Output of a DFT surrogate for known or invented materials:

amorphous La35Nb28Ti19Ge18 oxide was studied in ML-r2SCAN+rVV10 (remark: a learned potential made the glass), where its density equals 5.12 g/cm^3.

Within ML-r2SCAN+rVV10, a-As17S60Te23 (remark: a learned potential made the glass) is found to have a density of 3.56 g/cm^3.

Within ML-r2SCAN+rVV10, a-Hf0.84Lu0.16OxNy (N/(N+O) = 0.68) (remark: a learned potential made the glass) is found to have a density of 10.19 g/cm^3.

Within ML-r2SCAN+rVV10, a-As9Ga7Sb14Te70 (remark: a learned potential made the glass) is found to have a density of 5.67 g/cm^3.

amorphous Si52Mg45Al3 oxide was studied in ML-r2SCAN+rVV10 (remark: a learned potential made the glass), where its density equals 2.72 g/cm^3.

amorphous Hf69Si31 oxynitride with 50% N was studied in ML-r2SCAN+rVV10 (remark: a learned potential made the glass), where its density equals 8.04 g/cm^3.

Within ML-r2SCAN+rVV10, a-Ga24Ge8Se54Sn14 (remark: a learned potential made the glass) is found to have a density of 5.03 g/cm^3.

Co23Hf54Nb23 amorphous alloy was studied in ML-r²SCAN (remark: a learned potential made the glass), where its density equals 12.10 g/cm^3.